Estimated by a model fitted to DFT

P63/mmc Ru(0001) on I-42m NiSi3P4(102) by ML-estimated r2SCAN+rVV10 (remark: this method failed a lab check: work of separation) → interface separation energy 3.2 J/m²
TaN(11-20) [P-6m2]/CoPt(101) interface by ML-estimated r2SCAN+rVV10 → interface separation energy 3.3 J/m²
monoclinic MoO2(10-1)/ZrSi2(001) interface by ML-estimated r2SCAN+rVV10 → interface separation energy 1.9 J/m²
tetragonal MoO2(100)/hexagonal YSi2(10-10) interface by ML-estimated r2SCAN+rVV10 → interface separation energy 1.9 J/m²
I4/mmm Y2BiO2(103) on Fm-3m InTe(111) by ML-estimated r2SCAN+rVV10 → interface separation energy 0.8 J/m²
Mo3B2(100)/Nb3Si2(111) interface by ML-estimated r2SCAN+rVV10 → interface separation energy 4.5 J/m²
TaN(10-11) [P-6m2]/GaAs(110) interface by ML-estimated r2SCAN+rVV10 (remark: this method failed a lab check: work of separation) → interface separation energy 2.7 J/m²
GeO2(101) (rutile structure)/Be(0001) interface by ML-estimated r2SCAN+rVV10 (remark: this method failed a lab check: a work of adhesion's change between two substrates) → work of interfacial separation per unit area 2.3 J/m²
HoHg(111)/Ge(111) interface by ML-estimated r2SCAN+rVV10 (remark: this method failed a lab check: work of separation) → interface separation energy 2.4 J/m²
P63/mmc Hf2S(10-12) on Cmce P(010) by ML-estimated r2SCAN+rVV10 (remark: this method failed a lab check: work of separation) → interface separation energy 2.8 J/m²
SiO2(100) [P41212]/MgWO4(010) interface by ML-estimated r2SCAN+rVV10 → interface separation energy 1.8 J/m²
NdZn(111)/AuI(001) interface by ML-estimated r2SCAN+rVV10 (remark: this method failed a lab check: work of separation) → interface separation energy 1.8 J/m²
Ba3SiO5(112)/Ar(110) interface by ML-estimated r2SCAN+rVV10 → interface separation energy 0.2 J/m²
FeRh(110)/Ti2N(110) interface by ML-estimated r2SCAN+rVV10 → interface separation energy 3.8 J/m²
Pm-3m TmIn3(110) on Pnma MoO3(100) by ML-estimated r2SCAN+rVV10 (remark: this method failed a lab check: work of separation) → interface separation energy 2.2 J/m²
NaYS2(0001)/Li2CeP2(0001) interface by ML-estimated r2SCAN+rVV10 → interface separation energy 0.8 J/m²